These calculated values have been blurred a little, so none is exact

When the (F_O–Nᵢ) defect complex in m-hafnium(IV) oxide is calculated with approximate DFT-HSE06 (remark: F_O–N_i(-2) can rearrange into a lower defect; F_O–N_i can rearrange into a lower defect), the transition level above valence band (0/-2) is 3.49 eV.